According to ML-r2SCANh, the neutral point defect V(O) in Mn₂Be₄Ge₃O₉ (No. 147) (O-rich regime) has a ΔEf of 5.51 eV.
At the ML-r2SCAN meta-GGA level, the neutral point defect V(Zn) in Zr₃Zn₃Ge (No. 227) (Zn-rich regime) shows a ΔEf of 1.79 eV.
At the ML-r2SCAN meta-GGA level, the neutral point defect V(Mn) in MnCo₄B₂Ge (No. 140) (Mn-rich regime) shows a ΔEf of 1.30 eV.
At the ML-r2SCAN meta-GGA level, the neutral point defect V(B) in Mg₃B₆O₁₁Cl₂ (No. 4) (B-rich regime) shows a ΔEf of 9.96 eV.
According to ML-r2SCAN meta-GGA, the neutral point defect V(N) in Zr₁₃Ti₂Zn₃N₁₂ (No. 25) (N-rich regime) has a ΔEf of 3.13 eV.
At the ML-r2SCAN+rVV10 level, the neutral point defect V(Nb) in Nb₆HgTe₂Se₆ (No. 147) (Nb-rich regime) shows a ΔEf of 1.78 eV.
According to ML-r2SCAN+rVV10, the neutral point defect V(Sb) in CoCuSb₄Te₁₀ (No. 31) (Sb-rich regime) has a ΔEf of 0.86 eV.
According to ML-r2SCAN+rVV10, the neutral point defect v(As) in VMnAs₂ (No. 164) (As-rich regime) has a ΔEf of 2.64 eV.
According to ML-r2SCAN meta-GGA, the neutral point defect V(Sn) in Ni₅Pt₆Sn (No. 71) (Sn-rich regime) has a ΔEf of 2.18 eV.
According to ML-r2SCAN+rVV10, the neutral point defect V(Se) in ThMo₆Se₈ (No. 148) (Se-rich regime) has a ΔEf of 3.37 eV.
According to ML-r2SCAN+rVV10, the neutral point defect V(S) in BaPb₂S₃ (No. 12) (S-rich regime) has a ΔEf of 3.05 eV.
According to ML-r2SCAN meta-GGA, the neutral point defect V(Ho) in Ho₆Pt₅ (No. 71) (Ho-rich regime) has a ΔEf of 2.32 eV.
According to ML-r2SCAN meta-GGA, the neutral point defect V(Mg) in ordered MgTe₀.₇₅S₀.₂₅ (No. 160) (Mg-rich regime) has a ΔEf of 4.23 eV.
At the ML-r2SCAN meta-GGA level, the neutral point defect V(O) in Y₂ZnO₂ (No. 139) (O-rich regime) shows a ΔEf of 6.37 eV.
At the ML-r2SCAN meta-GGA level, the neutral point defect V(N) in Sr₅Ti₂N₆ (No. 15) (N-rich regime) shows a ΔEf of 3.40 eV.
At the ML-HSE06 hybrid DFT level, the neutral point defect V(Se) in AgHg₂BSe₄ (No. 82) (Se-rich regime) shows a ΔEf of 1.39 eV.